A (011)-oriented surface of orthorhombic V2WO8 (space group C222) (from the bulk band edges) was studied in ML-r²SCAN+rVV10, where its ionization potential equals 8.6 eV.